Estimates from a network trained on simulations for materials that may not exist (not first-principles results)

I41/amd HfSiO4(101) on P63mc ZnO(11-20) was studied in ML-r2SCAN+rVV10 (remark: this method failed a lab check), where its ideal work of separation equals 1.5 J/m2.
Within ML-r²SCAN, amorphous Ta41Co31Zr28 (remark: a learned potential made the glass) is found to have an E_form of 0.0 eV atom⁻¹.
an Ir2Si/ZnO(10-10) Schottky contact was studied in ML-r²SCAN, where its interfacial energy γ equals 0.9 J/m2.
CuZn(110) deposited on orthorhombic perovskite-structured CaZrO3(001) was studied in ML-r2SCAN+rVV10 with HSE06 band edges, where its Schottky barrier height for electrons equals 1.9 eV.
Within ML-r²SCAN, amorphous Ga0.5Zn0.32W0.18O1.61 (remark: a learned potential made the glass) is found to have a total dielectric constant (electronic + ionic) of 12.
K0.5Na0.5TaO3/LaIn0.25Lu0.75O3 on PbZr0.75Sn0.25O3(001) was studied in an ML model of a dielectric-dependent hybrid + spin-orbit coupling (remark: this method failed a lab check), where its conduction-band edge of LaIn0.25Lu0.75O3 above that of K0.5Na0.5TaO3 equals 2.7 eV.
Within ML-r2SCAN+rVV10, hexagonal PdTe(10-10) covered by W(100) [Pm-3n] (remark: this method failed a lab check) is found to have an ideal work of separation of 3.1 J/m2.
Within ML-r²SCAN, ScMnBi4P4O20 (Fdd2) is found to have a conduction-band effective mass of 5 m₀.